Surrogate-model predictions

[surrogate r2SCAN+rVV10] hexagonal Ti(10-10) on tetragonal Li2CN2(101) (remark: this method failed a lab check: work of separation): W_sep = 1.15 J m-2
[surrogate r2SCAN+rVV10] tetragonal Ba2HfS4(001) on rock-salt LuN(100): W_sep = 0.6 J m-2
[surrogate r2SCAN+rVV10] MAX-phase Zr2InN(0001) on tetragonal Fe2B(211): W_sep = 4.77 J m-2
[surrogate r2SCAN+rVV10] perovskite Ti3AlC(100) on hexagonal ZrNi3(10-10): W_sep = 3.92 J m-2
[surrogate r2SCAN+rVV10] rock-salt InTe(110) on rhombohedral RbSmO2(0001) (remark: this method failed a lab check: work of separation): W_sep = 0.38 J m-2
[surrogate r2SCAN+rVV10] cubic TiN(100) on rhombohedral CdCN2(11-20) (remark: this method failed a lab check: work of separation): W_sep = 0.93 J m-2
[surrogate r2SCAN+rVV10] NbN(110) (rock salt type)/Sr(001) interface (remark: this method has passed no lab check, and failed one on pairs that react): W_sep = 2.31 J m-2
[surrogate r2SCAN+rVV10] cubic CuI(110) on 1:2 ordered perovskite Ba3MgNb2O9(10-12): W_sep = 0.55 J m-2
[surrogate r2SCAN+rVV10] P63/mmc Ti2InN(0001) on P63/mcm Zr5Al3C(0001): W_sep = 3.89 J m-2
[surrogate r2SCAN+rVV10] monoclinic HfTe3(001) on tetragonal NbP(001): W_sep = 2.52 J m-2
[surrogate r2SCAN+rVV10] R-3m CdCl2(0001) on I-42d AgGaS2(101): W_sep = 0.22 J m-2
[surrogate r2SCAN+rVV10] hexagonal Cd(10-11) on tetragonal GeO2(100) (remark: this method failed a lab check: work of separation): W_sep = 0.7 J m-2
[surrogate r2SCAN+rVV10] trigonal Ti6O(10-10) on orthorhombic Sr2Si(100) (remark: this method failed a lab check: work of separation): W_sep = 1.84 J m-2
[surrogate r2SCAN+rVV10] Pnma PtSi(101) on Fm-3m Ir(100): W_sep = 4.27 J m-2
[surrogate r2SCAN+rVV10] P4/mmm Sr2Nb5O9(001) on Pnma Ru4Si3(001): W_sep = 1.96 J m-2
[surrogate r2SCAN+rVV10] tetragonal Ta3B2(110) on tetragonal Nb21S8(100): W_sep = 4.41 J m-2